Approximate values from a learned model for materials that may not exist.

Calculations on La5Mn2Bi2 (#64) with ML-r2SCAN+rVV10 yield a predicted band gap of 0.00 eV.
Calculations on the MgAg(111) [Pm-3m]/ScAl3(111) [Pm-3m] interface with ML-r2SCAN+rVV10 (remark: this method failed a lab check) yield a work of separation W_sep of 1.99 J/m².